InAlAs (In content 68.75%)/GaAs heterojunction grown on InP(001) by ML-HSE06 + SOC (remark: this method failed a lab check) -> conduction band offset (second layer relative to the first layer) -0.04 eV